Estimates, from a fitted model

Columns: ML-estimated volume per atom [Å³]; ML-estimated melting point [K]; ML-estimated shear modulus G [GPa]; ML-estimated formation enthalpy [eV/atom]
Ce2Eu2Br 37.1, 1179, 14, -0.83
Hg0.97Zn0.03 23.6, 302, 6.8, -0.01
Ta5Al5C4 13.49, 2485, 120, -0.54
Te2W3O7Br10 24.8, 608, 10, -1.10
MgFeSi2O6 10.44, 1583, 69, -2.86
Zn2ClO3 15.27, 969, 21, -1.32
K3ZnMg3AlF14 13.03, 1143, 32, -3.53
LaMn2Bi2 27.2, 1338, 23, -0.47
RbKSnH6 16.95, 566, 9, -0.13
F5H8N2Te (Pnma) 9.85, 389, 7.4, -1.03
SnCl4 (P-43m) 32.3, 282, 4.3, -1.07
Ca3VCuO6 12.19, 1819, 54, -2.73
Zr8H5NiNO2Te 13.29, 1762, 71, -1.34
ErP2H4C6O7 12.12, 727, 14, -1.21
BaLa2NiS5 23.6, 1793, 33, -2.01
NbFeH3C2O4 (Pmn2_1) 12.00, 833, 19, -1.20
PrBrCl8 30.1, 374, 5.0, -1.15
La2YBrO4 18.28, 2145, 38, -3.65
RbSbO2F2 16.27, 1106, 29, -2.25
Ca5Ge2CO11 13.42, 1725, 33, -2.82
La0.97Er0.03SnGa 26.1, 1429, 40, -0.72
Sr2Na0.57Li0.43ScB4O10 11.59, 1459, 41, -3.05
Fe2Cu3Se5.96S0.04O18 13.46, 899, 23, -1.04
LiH2RhO4 8.95, 768, 28, -1.19